Compound, Symmetry, Functional, Volume [Å3/atom]
ZrLa3K3S8, R-3m, ML-r2SCAN+rVV10, 29